Estimates for ideal, clean interfaces

## NdCd(110) deposited on cubic LaAlO3(110)
ML-r²SCAN+rVV10 results
remark: this method failed a lab check: work of separation
work of separation (WoS): 1.89 J m-2

## R-3m RbDyO2(0001) on F-43m SiC(111)B
ML-r²SCAN+rVV10 results
work of separation (WoS): 0.68 J m-2

## LaInO3(001) deposited on Bi2Al4O9(100)
ML-r²SCAN+rVV10 results
work of separation (WoS): 0.67 J m-2

## NaInSe2(10-11) deposited on TeO2(100)
ML-r²SCAN+rVV10 results
work of separation (WoS): 0.63 J m-2

## Nb5Si3(101) deposited on PdCu3(110)
ML-r²SCAN+rVV10 results
work of separation (WoS): 3.87 J m-2

## NbSe2(0001) deposited on Ti(10-10)
ML-r²SCAN+rVV10 results
work of separation (WoS): 2.93 J m-2

## Y2Ti2O7(110) deposited on ZnAl2S4(110)
ML-r²SCAN+rVV10 results
work of separation (WoS): 0.78 J m-2

## Ti2GaN(0001) deposited on BaF2(111)
ML-r²SCAN+rVV10 results
remark: this method failed a lab check: work of separation
work of separation (WoS): 1.03 J m-2

## Nb5Se4(100) deposited on SnO2(110)
ML-r²SCAN+rVV10 results
remark: this method failed a lab check: work of separation
work of separation (WoS): 0.53 J m-2

## MoC(11-20) deposited on RbHoS2(10-14)
ML-r²SCAN+rVV10 results
remark: this method failed a lab check: work of separation
work of separation (WoS): 1.19 J m-2

## ZnSnF6(01-12) deposited on FeP2(001)
ML-r²SCAN+rVV10 results
work of separation (WoS): 1.17 J m-2

## Ni3Sn4(001) deposited on Ir2P(100)
ML-r²SCAN+rVV10 results
work of separation (WoS): 4.24 J m-2

## ScAs(100) deposited on HfB2(11-20)
ML-r²SCAN+rVV10 results
work of separation (WoS): 2.26 J m-2

## Mg(0001) deposited on SrCl2(110)
ML-r²SCAN+rVV10 results
remark: this method failed a lab check: work of separation
work of separation (WoS): 0.24 J m-2

## Pd(100) deposited on Na2Se(111)
ML-r²SCAN+rVV10 results
remark: this method failed a lab check: work of separation
work of separation (WoS): 0.85 J m-2

## PdSb2(111) deposited on OsAl2(101)
ML-r²SCAN+rVV10 results
remark: this method failed a lab check: work of separation
work of separation (WoS): 2.83 J m-2